ML estimates for materials that may not exist (not calculations).

| Formula | Symmetry | Case | Method | Remark | (1−/0) level relative to the valence band maximum [eV] |
|---|---|---|---|---|---|
| Ba3MgTa2O9 | P-3m1 | Pd on Mg's site | ML-r2SCAN with HSE06 band edges | further charges may be stable | 4.04 |